At the ML-r2SCAN+rVV10 with HSE06 band edges level, Pnma ZrPtGe(100) on R-3m KPrO2(10-14) (remark: this method failed a lab check; 4f levels left out) shows an electron barrier of 0.69 eV.

At the ML-r2SCAN+rVV10 with HSE06 band edges level, P63/mcm Ti5Si3(0001) on F-43m VFeSb(110) (remark: this method failed a lab check) shows an electron barrier of 0.67 eV.

At the ML-r2SCAN+rVV10 with HSE06 band edges level, a Fe2P-type Pd$_2$Si(10$\bar{1}$0)/hexagonal CdSe(11$\bar{2}$0) stack (remark: this method failed a lab check) shows an electron barrier of 0.07 eV.

At the ML-r2SCAN+rVV10 with HSE06 band edges level, P63/mmc Zr(10-11) on P-3m1 BaMg2As2(0001) (remark: this method failed a lab check) shows an electron barrier of 0.23 eV.

According to ML-r2SCAN+rVV10 with HSE06 band edges, a tetragonal Co$_2$B(101)/orthorhombic YAlO$_3$(001) stack (remark: this method failed a lab check) has an electron barrier of 3.62 eV.

At the ML-r2SCAN+rVV10 with HSE06 band edges level, a hexagonal Ti$_2$AlC(0001)/orthorhombic BaMgF$_4$(010) stack (remark: this method failed a lab check) shows an electron barrier of 1.65 eV.

According to ML-r2SCAN+rVV10 with HSE06 band edges, a fcc Cu(100)/C-type Lu$_2$Si$_2$O$_7$(110) stack (remark: this method failed a lab check) has an electron barrier of 2.20 eV.

At the ML-r2SCAN+rVV10 with HSE06 band edges level, Pm-3m NiAl(110) on Pnma BaCO3(001) (remark: this method failed a lab check) shows an electron barrier of 2.79 eV.

According to ML-r2SCAN+rVV10 with HSE06 band edges, a tetragonal CoGa$_3$(001)/orthorhombic BaZnF$_4$(010) stack (remark: this method failed a lab check) has an electron barrier of 1.49 eV.

According to ML-r2SCAN+rVV10 with HSE06 band edges, a cubic Ca(100)/orthorhombic SrZrO$_3$(010) stack (remark: this method failed a lab check) has an electron barrier of 0.31 eV.

At the ML-r2SCAN+rVV10 with HSE06 band edges level, a cubic ZrN(100)/hexagonal CdS(11$\bar{2}$0) stack (remark: this method failed a lab check) shows an electron barrier of 0.05 eV.

At the ML-r2SCAN+rVV10 with HSE06 band edges level, an orthorhombic Nb$_2$C(100)/cubic BaS(100) stack (remark: this method failed a lab check) shows an electron barrier of 0.20 eV.